## boron monosulfide (space group R3̄m, #166), iron-on-sulfur substitution
ML-HSE06 results
remark: further charges may be stable
(+1/0) donor level above the valence band: 0.39 eV

## potassium zinc hydride (K₄Zn₃H₁₀) (space group Cmce, #64), interstitial zinc
ML-DD-RSH-CAM results
remark: further charges may be stable
(+1/0) donor level above the valence band: 3.56 eV

## thallium cerium actinium selenide (Tl₂CeAcSe₄) (space group P2/m, #10), cerium vacancy
ML-DD-RSH-CAM results
remark: further charges may be stable
(+1/0) donor level above the valence band: 0.71 eV

## mercury rhenium oxide (Hg₅Re₂O₁₀) (space group P2₁/c, #14), interstitial oxygen
ML-r²SCAN+rVV10 with HSE06 band edges results
remark: further charges may be stable
(+1/0) donor level above the valence band: 0.71 eV

## magnesium nickel vanadium oxide (Mg₁₃Ni₄VO₁₈) (space group C2, #5), nickel vacancy
ML-r²SCAN with HSE06 band edges results
remark: further charges may be stable
(+1/0) donor level above the valence band: 0.50 eV

## Ba4Ta2O9 (space group P63/m), O vacancy
ML-HSE06 results
remark: further charges may be stable
(+1/0) donor level above the valence band: 3.88 eV

## yttrium oxide (space group Pnma, #62), magnesium-on-yttrium substitution
ML-HSE06 results
remark: further charges may be stable
(+1/0) donor level above the valence band: 0.68 eV

## Cd6HgTeSe6 (space group Pmn21), interstitial Cd
ML-r²SCAN+rVV10 with HSE06 band edges results
remark: further charges may be stable
(+1/0) donor level above the valence band: 1.17 eV

## magnesium cadmium telluride (MgCd₃Te₄) (space group P4̄3m, #215), iron-on-cadmium substitution
ML-r²SCAN+rVV10 with HSE06 band edges results
remark: further charges may be stable
(+1/0) donor level above the valence band: 0.39 eV

## molybdenum ditelluride (space group P6₃/mmc, #194), iodine-on-tellurium substitution
ML-HSE06 results
remark: further charges may be stable
(+1/0) donor level above the valence band: 0.97 eV

## Th-Pt-Pb-Sn compound Th₂Pt₂PbSn (space group P4̄m2, #115), phosphorus-on-tin substitution
ML-r²SCAN+rVV10 with HSE06 band edges results
remark: further charges may be stable
(+1/0) donor level above the valence band: 0.67 eV

## As₂O₃(SO₃)₂ (space group P2₁/c, #14), interstitial hydrogen
ML-r²SCAN+rVV10 with HSE06 band edges results
remark: further charges may be stable
(+1/0) donor level above the valence band: 3.21 eV

## Zn₄SeS₃ (space group P4̄3m, #215), yttrium-on-zinc substitution
ML-r²SCAN with HSE06 band edges results
remark: further charges may be stable
(+1/0) donor level above the valence band: 2.96 eV

## scandium molybdenum oxide (Sc₂MoO₆) (space group P2₁/c, #14), oxygen vacancy
ML-r²SCAN with HSE06 band edges results
remark: further charges may be stable
(+1/0) donor level above the valence band: 3.39 eV

## Sr₃B₂S₆ (space group C2/c, #15), platinum-on-boron substitution
ML-r²SCAN with HSE06 band edges results
remark: further charges may be stable
(+1/0) donor level above the valence band: 1.05 eV

## barium strontium oxide (Ba₃Sr₄O₇) (space group Immm, #71), scandium-on-strontium substitution
ML-r²SCAN with HSE06 band edges results
remark: further charges may be stable
(+1/0) donor level above the valence band: 3.83 eV

## CaZnO2 (space group Pna21), La on Ca's site
ML-HSE06 results
remark: further charges may be stable
(+1/0) donor level above the valence band: 3.82 eV

## Sr₂BiN₂F (space group P1, #1), silicon-on-bismuth substitution
ML-r²SCAN with HSE06 band edges results
remark: further charges may be stable
(+1/0) donor level above the valence band: 0.87 eV

## Cd₄TeSe₃ (space group P4̄3m, #215), indium-on-cadmium substitution
ML-r²SCAN+rVV10 with HSE06 band edges results
remark: further charges may be stable
(+1/0) donor level above the valence band: 1.39 eV

## SrAgScTe3 (space group P21/m), Sb on Ag's site
ML-HSE06 results
remark: further charges may be stable
(+1/0) donor level above the valence band: 0.59 eV

## Sr₃Ga₃SbSi₂O₁₄ (space group P321, #150), niobium-on-silicon substitution
ML-r²SCAN with HSE06 band edges results
remark: further charges may be stable
(+1/0) donor level above the valence band: 4.27 eV

## HgCd₂SeS₂ (space group Cmc2₁, #36), interstitial hydrogen
ML-HSE06 results
remark: further charges may be stable
(+1/0) donor level above the valence band: 1.39 eV

## Mg6SeS5 (space group C2/m), S vacancy
ML-DD-RSH-CAM results
remark: further charges may be stable
(+1/0) donor level above the valence band: 2.93 eV

## lutetium tantalate (space group P2/c, #13), tungsten-on-tantalum substitution
ML-HSE06 results
remark: further charges may be stable
(+1/0) donor level above the valence band: 3.77 eV